ML-HSE06 gives Eu_Bi in Y₃BiO₇ (P1̄) (remark: further charges may be stable) a (0/-) charge transition level above the VBM of 1.21 eV. ML-r2SCAN+rVV10 with HSE06 band edges predicts that Li_Mg in Mg₂HgTe₃ (Cc) (remark: further charges may be stable) has a (0/-) charge transition level above the VBM of 0.24 eV.